* Sc(0001) on ZnWO₄(010): ML-r²SCAN+rVV10 with HSE06 band edges φBn 0.45 eV
* V(110) on LaInO3(100) (orthorhombic perovskite structure): ML-r²SCAN+rVV10 with HSE06 band edges φBn 0.55 eV
* Y(0001) on rutile-structured GeO₂(110): ML-r²SCAN+rVV10 with HSE06 band edges φBn 0.30 eV
* In(101) on LiCl(001): ML-r²SCAN+rVV10 with HSE06 band edges φBn 3.65 eV
* Ti(0001) on baddeleyite-structured ZrO₂(111): ML-r²SCAN+rVV10 with HSE06 band edges φBn 0.90 eV
* NiAl(110) on Ta₃N₅(110): ML-r²SCAN+rVV10 with HSE06 band edges φBn 0.38 eV
* Ni(111) on Li₂O(111): ML-r²SCAN+rVV10 with HSE06 band edges φBn 5.03 eV
* Bi(0001) on In2O3(01−12) (corundum structure): ML-r²SCAN+rVV10 with HSE06 band edges φBn 0.05 eV
* Zr(0001) on Li-ended LiAlO2(101) (γ-LiAlO2 structure): ML-r²SCAN+rVV10 with HSE06 band edges φBn 1.46 eV
* V(110) on Mg-terminated KMgF₃(001): ML-r²SCAN+rVV10 with HSE06 band edges φBn 3.47 eV
* Os(0001) on tetragonal zirconia-structured ZrO₂(101): ML-r²SCAN+rVV10 with HSE06 band edges φBn 2.18 eV
* Pt(111) on Ti-terminated CaTiO₃(010): ML-r²SCAN+rVV10 with HSE06 band edges φBn 1.11 eV